| Compound | Space group | Method | Bulk elastic modulus [GPa] |
|---|---|---|---|
| CsSi₂P₃ | Cc, #9 | ML-r2SCAN+rVV10 | 49.2 |
| PdNiY₂As₂ | P-6m2, #187 | ML-r2SCAN | 111 |